{"formula": "Cd2TeSe", "sg": "P3m1", "xc": "ML-r²SCAN and r²SCAN+rVV10", "ε∞": 7.02}
{"formula": "Sr₂SbN₃", "sg": "Cmc2₁, #36", "xc": "ML-HSE06 hybrid DFT", "ε∞": 4.95}
{"formula": "MgCoGaTe₄", "sg": "C2, #5", "xc": "ML-HSE06 hybrid DFT", "ε∞": 9.3}
{"formula": "ordered RbTlSi₀.₅Ge₀.₅F₆", "sg": "C2, #5", "xc": "ML-r2SCAN meta-GGA", "optical dielectric constant calculated with r2SCAN": 2.26}
{"formula": "BiMnSiO5", "sg": "C2/c", "xc": "ML-r²SCANh", "ε∞": 4.58}
{"formula": "CaI2", "sg": "Pnma", "xc": "ML-r²SCAN+rVV10 and PBEsol+U", "ε∞": 3.87}
{"formula": "Sr₃O₄", "sg": "P2₁/c, #14", "xc": "ML-HSE06 hybrid DFT", "ε∞": 3.22}
{"formula": "Li₃Tl₂RhO₆", "sg": "C2/m, #12", "xc": "ML-r2SCAN meta-GGA", "ε∞": 6.20}
{"formula": "Mg₃₂PtV₇O₄₀", "sg": "P2/m, #10", "xc": "ML-r²SCAN+U and HSE06", "ε∞": 3.56}
{"formula": "ordered Zn₀.₂Cd₀.₈Se", "sg": "I-4, #82", "xc": "ML-r2SCAN meta-GGA", "ε∞": 6.55}
{"formula": "Ra₂LaCu₂TaO₈", "sg": "P1, #1", "xc": "ML-HSE06 hybrid DFT", "ε∞": 4.71}
{"formula": "CaY₂ZrO₆", "sg": "P2₁/c, #14", "xc": "ML-HSE06 hybrid DFT", "ε∞": 3.81}
{"formula": "HgZn₂AsI₃", "sg": "Pmm2, #25", "xc": "ML-r2SCAN meta-GGA", "optical dielectric constant calculated with r2SCAN": 5.98}
{"formula": "CaV₂O₆", "sg": "C2/m, #12", "xc": "ML-r2SCAN meta-GGA", "ε∞": 3.80}
{"formula": "Mg₃Sc₂H₂RuN₂O₆", "sg": "I4/m, #87", "xc": "ML-HSE06 hybrid DFT", "ε∞": 4.23}
{"formula": "AlSbTe₃", "sg": "P-3m1, #164", "xc": "ML-r2SCAN meta-GGA", "optical dielectric constant calculated with r2SCAN": 15.3}